Machine-learning estimates, not calculations

P3121 GaPO4(10-12) on I4/mmm Sr4As2O(001) by estimated r2SCAN+rVV10 => interface separation energy 1.8 J/m2
Pmmn Ag3Sn(001) on I4/mmm WSi2(101) by estimated r2SCAN+rVV10 => interface separation energy 1.9 J/m2
fcc Co (110) deposited on hexagonal TaSi<sub>2</sub> (0001) by estimated r2SCAN+rVV10 => interface separation energy 4.3 J/m2
Ru (0001)–MgF<sub>2</sub> (101) interface by estimated r2SCAN+rVV10 (remark: this method failed a lab check: a work of adhesion's change between two substrates) => work of interfacial separation per unit area 0.7 J/m2